Estimates from a network trained on simulations for possibly hypothetical materials (not simulated directly).

Within ML-r²SCAN+rVV10, hexagonal RbZnAs in P6₃/mmc, #194 (temp. 300 K) is found to have a κ_lat without phonon-isotope scattering of 4.0 W/(m K).